Estimates, from a fitted model

For each compound: ML-estimated Debye temperature [K]; ML-estimated elastic modulus E [gigapascals]; ML-estimated total thermal conductivity [W/(m K)]
CoAu: 249 145 45.1
SrMgAl3: 398 87 29.4
CeOs2: 192 138 8.4
Ca5B2Sb: 324 66 1.88
W3Ge: 411 374 32.8
Sr2KAs2: 219 45.6 1.34
Cd2AuCr: 209 88 38.9
Al2Mg3Ge3O12: 665 216 4.30